Approximate values from a learned model for possibly hypothetical materials (not calculations):

Calculations on 1L-α-In2Se3 (tetrahedral In down) on an As(0001) electrode with ML-r2SCAN+rVV10 yield a unrelaxed work of separation of 0.23 J/m². Calculations on monolayer GeSe on PdBi2 with ML-r2SCAN+rVV10 yield a unrelaxed work of separation of 0.45 J/m². Calculations on 1L-InSe on a 1T-TaSe2 electrode with ML-r2SCAN+rVV10 yield a unrelaxed work of separation of 0.24 J/m². With ML-r2SCAN+rVV10, we obtain for 1L-PdSe2 on a Cr(110) electrode a unrelaxed work of separation of 4.90 J/m². With ML-r2SCAN+rVV10, we obtain for 1L-PdSe2 on a ZrC(100) electrode a unrelaxed work of separation of 1.30 J/m². With ML-r2SCAN+rVV10, we obtain for 1L-SnO on a graphite electrode a unrelaxed work of separation of 0.22 J/m². With ML-r2SCAN+rVV10, we obtain for 1L-HfSe2 on an Ir(111) electrode a unrelaxed work of separation of 1.15 J/m². Calculations on 1L-SnS on a Pd(100) electrode with ML-r2SCAN+rVV10 yield a unrelaxed work of separation of 2.48 J/m². Calculations on 1L-WSe2 on a W(110) electrode with ML-r2SCAN+rVV10 yield a unrelaxed work of separation of 1.26 J/m². Calculations on monolayer WSSe (Se side down) on Sb(0001) with ML-r2SCAN+rVV10 yield a unrelaxed work of separation of 0.25 J/m². With ML-r2SCAN+rVV10, we obtain for 1L-MoSe2 on a Ni(110) electrode a unrelaxed work of separation of 1.42 J/m². With ML-r2SCAN+rVV10, we obtain for monolayer GeS on AuIn2(111) a unrelaxed work of separation of 0.59 J/m². Calculations on 1L-SnSe2 on a TiTe2 electrode with ML-r2SCAN+rVV10 yield a unrelaxed work of separation of 0.25 J/m². With ML-r2SCAN+rVV10, we obtain for 1L-SnSe2 on a Nb2CS2 electrode a unrelaxed work of separation of 0.26 J/m². Calculations on monolayer SnSe2 on Zn(0001) with ML-r2SCAN+rVV10 yield a unrelaxed work of separation of 0.65 J/m². With ML-r2SCAN+rVV10, we obtain for 1L-WSSe (Se side down) on an AuAl2(111) electrode a unrelaxed work of separation of 0.48 J/m². Calculations on 1L-WSSe (S side down) on an Al(110) electrode with ML-r2SCAN+rVV10 yield a unrelaxed work of separation of 0.59 J/m². Calculations on 1L-MoSSe (Se side down) on an IrTe2 electrode with ML-r2SCAN+rVV10 yield a unrelaxed work of separation of 0.32 J/m². With ML-r2SCAN+rVV10, we obtain for monolayer GaS on Hf(0001) a unrelaxed work of separation of 5.47 J/m². With ML-r2SCAN+rVV10, we obtain for monolayer GaSe on Nb2CS2 a unrelaxed work of separation of 0.28 J/m². With ML-r2SCAN+rVV10, we obtain for 1L-MoTe2 on a Ni(100) electrode a unrelaxed work of separation of 1.54 J/m². Calculations on monolayer GaTe on TiS2 with ML-r2SCAN+rVV10 yield a unrelaxed work of separation of 0.24 J/m². Calculations on monolayer ZrNCl on CuZn(110) with ML-r2SCAN+rVV10 yield a unrelaxed work of separation of 0.28 J/m². Calculations on monolayer GeS on Ir(100) with ML-r2SCAN+rVV10 yield a unrelaxed work of separation of 3.47 J/m². With ML-r2SCAN+rVV10, we obtain for 1L-MoS2 on a PtTe electrode a unrelaxed work of separation of 0.33 J/m². Calculations on 1L-SnO on a HfN(100) electrode with ML-r2SCAN+rVV10 yield a unrelaxed work of separation of 1.18 J/m². With ML-r2SCAN+rVV10, we obtain for 1L-Bi2Te3 on an Ir(100) electrode a unrelaxed work of separation of 2.86 J/m². Calculations on 1L-BiOBr on a Ta(110) electrode with ML-r2SCAN+rVV10 yield a unrelaxed work of separation of 0.65 J/m². Calculations on monolayer GeS on Ir(110) with ML-r2SCAN+rVV10 yield a unrelaxed work of separation of 4.23 J/m². With ML-r2SCAN+rVV10, we obtain for 1L-BiOCl on a Ca2N electrode a unrelaxed work of separation of 2.09 J/m². Calculations on 1L-SnO on a MoSi2(110) electrode with ML-r2SCAN+rVV10 yield a unrelaxed work of separation of 1.30 J/m². Calculations on 1L-ZrS2 on a Sn(100) electrode with ML-r2SCAN+rVV10 yield a unrelaxed work of separation of 0.47 J/m².